Values estimated by a neural network for known or invented materials (not first-principles results).

ML-r2SCAN run on Ir-Pd-Ag compound Ir6PdAg5 [Immm, #71] finished: unscreened plasma frequency = 4.42 eV
ML-r2SCAN+rVV10 run on platinum diselenide monolayer/palladium(100) interface finished: ideal work of separation (unrelaxed) = 1.79 J m-2
ML-r2SCAN run on Hf4Mn3Cu [Pmmm], (112) surface finished: γ_surf = 1.79 J m-2
ML-r2SCAN run on La8Sn5Te [P-42m], (110) surface finished: γ_surf = 0.87 J m-2
ML-r2SCAN+rVV10 run on orthorhombic Pd3S(001)/cubic YZn(100) junction (remark: this method failed a lab check) finished: work of separation (WoS) = 3.88 J m-2
ML-r2SCANh run on calcium platinum tin oxide Ca7PtSn8O24 [P4mm, #99] finished: static dielectric constant κ = 16.6
ML-r2SCAN+rVV10 run on a-Al36.3Si7.4O29.8N26.4 (remark: a learned potential made the glass) finished: Young's modulus = 195 GPa
ML-r2SCAN+rVV10 run on hafnium(0001) coating on lithium oxide (110) (remark: this method failed a lab check) finished: interfacial cleavage energy = 1.73 J m-2
ML-r2SCAN, quasi-harmonic to first order run on Mg2Sc2InSiPt2 [P-6m2] finished: direction-averaged linear expansion coefficient α_L(300 K) computed with the r2SCAN functional = 12.4 ppm/K
ML-r2SCAN+rVV10 run on tungsten disulfide monolayer/bismuth(0001) interface finished: ideal work of separation (unrelaxed) = 0.28 J m-2
ML-r2SCAN+rVV10 run on tetragonal molybdenum disilicide (001)/cubic potassium manganese fluoride (111) junction (remark: this method failed a lab check) finished: work of separation (WoS) = 1.22 J m-2
ML-r2SCAN run on a-Al22.4Si9.9Sc5.7O62 (remark: a learned potential made the glass) finished: E_form = -3.15 eV per atom
ML-HSE06 + SOC run on Ga0.5625Al0.4375As–Ga0.5625In0.4375P heterointerface, (110) orientation, at the in-plane lattice constant of GaAs (remark: this method failed a lab check) finished: ΔE_v (Al0.4375Ga0.5625As relative to In0.4375Ga0.5625P) = 0.23 eV
ML-r2SCAN run on Th2In5Ag4Pd2 [Pmc21] finished: unscreened plasma frequency = 3.24 eV
ML-r2SCAN run on tungsten-iridium-boron metallic glass (71 at.% W, 15 at.% Ir and 14 at.% B) (remark: a learned potential made the glass) finished: E_form = 0.17 eV per atom
ML-HSE06 run on strontium actinium sulfide Sr2Ac2S5 [Cmce, #64] finished: estimated band gap = 2.99 eV
ML-r2SCAN+rVV10 run on monolayer h-BN on AuIn2(111) finished: ideal work of separation (unrelaxed) = 0.28 J m-2
ML-r2SCAN+rVV10 run on iridium(001) coating on barium sulfate (001) (remark: this method failed a lab check) finished: interfacial cleavage energy = 0.65 J m-2
ML-r2SCAN with HSE06 band edges run on copper scandium oxide (CuScO2) [R-3m, #166], hydrogen interstitial (H_i) (remark: further charges may be stable) finished: (0/+1) thermodynamic transition level above the valence band edge = 1.34 eV
ML-r2SCAN run on amorphous SiO2–HfO2 dielectric stack incorporating a layer of Sc–B–O with cation fractions of 75% Sc and 25% B (remark: a learned potential made the glass; this method failed a lab check; the HfO2 is largely crystalline) finished: threshold voltage shift = -0.127 V
ML-r2SCAN with HSE06 band edges run on ScCo on 4H-SiC(000-1) (remark: this method failed a lab check) finished: Schottky barrier height for electrons = 1.64 eV
ML-r2SCAN run on a-Hf18.8Ta8.9Ti4.1O68.2 (remark: a learned potential made the glass) finished: static relative permittivity ε_r = 19.8
an ML model of a dielectric-dependent hybrid + SOC run on KSb0.75Ta0.25O3–KSb0.25Ta0.75O3 heterointerface, (001) orientation, at the in-plane lattice constant of YInO3 (remark: this method failed a lab check) finished: ΔE_v (KTa0.25Sb0.75O3 relative to KTa0.75Sb0.25O3) = -0.10 eV
ML-r2SCAN run on amorphous Si79Sr15Sc6 oxide (remark: a learned potential made the glass) finished: estimated gap with tail states = 4.44 eV
ML-r2SCAN run on Lu-Fe compound Lu6Fe23 [Fm-3m, #225], (110) surface plane finished: γ_surf = 2.04 J m-2
ML-r2SCAN+rVV10 run on S6H12N2O5 [C2/c] finished: electron band mass = 3.3 m_e
ML-r2SCAN+rVV10 run on silver cadmium bromide Ag2CdBr4 [I-42m, #121] finished: G-modulus = 4.16 GPa
ML-r2SCAN run on radium gadolinium protactinium oxide Ra2GdPaO6 [Fm-3m, #225] finished: electron band mass = 15.5 m_e
ML-r2SCAN run on Eu-Rh compound Eu3Rh [Pnma, #62] finished: formation energy from the elements = -0.36 eV per atom
ML-DD-RSH-CAM run on CdP2 [Pna21], O on P's site (remark: further charges may be stable) finished: (0/+1) thermodynamic transition level above the valence band edge = 1.08 eV
ML-r2SCAN+rVV10 run on La6Si2PN [P2_1/c, #14] finished: estimated band gap = 0.00 eV
ML-r2SCAN+rVV10 run on a-Si31.9Mg9.5O29.3N29.3 (remark: a learned potential made the glass) finished: dens. = 2.83 g cm⁻³